Assume the ML-estimated band-gap energy of CsZr₀.₅₄W₁.₄₆O₆ is 3.67 electronvolts. Assume the ML-estimated relative permittivity of cubic Mg₃CuO₄ (No. 221) is 10. Assume the ML-estimated optical refractive index of Cu₂Mn(NO₃)₂ is 2.08. Assume the ML-estimated Debye temperature θ_D of Cd₂SnGeAs₄ is 264 K.